# ML estimates (not calculations)

Within ML-r²SCAN+rVV10, Pm-3m SrMg(100) on Pnma CaZrO3(001) is found to have a shortest distance across of 2.0 Å.
Within ML-r²SCAN+rVV10, Fm-3m Rh2P(111) on Fm-3m PbSe(110) is found to have a shortest distance across of 2.5 Å.
Within ML-r²SCAN+rVV10, Fd-3m La2Sn2O7(100) on Fm-3m NaF(100) is found to have a shortest distance across of 2.2 Å.
ZnV<sub>2</sub>O<sub>6</sub>(10-1) (C2/m)/WSe<sub>2</sub>(0001) (P6<sub>3</sub>/mmc) was studied in ML-r²SCAN+rVV10, where its shortest distance across equals 3.0 Å.
Pd<sub>2</sub>Si(10-10) (P-62m)/MoO<sub>2</sub>(100) (P2<sub>1</sub>/c) was studied in ML-r²SCAN+rVV10, where its shortest distance across equals 1.7 Å.
Within ML-r²SCAN+rVV10, Pm-3m RuAl(100) on P21/c TlAsS2(001) is found to have a shortest distance across of 2.2 Å.
Within ML-r²SCAN+rVV10, Ti<sub>5</sub>Se<sub>4</sub>(110) (I4/m)/SrCl<sub>2</sub>(111) (Fm-3m) is found to have a shortest distance across of 2.6 Å.
Within ML-r²SCAN+rVV10, YSi<sub>2</sub>(10-11) (P6/mmm)/W<sub>5</sub>Si<sub>3</sub>(110) (I4/mcm) is found to have a shortest distance across of 2.4 Å.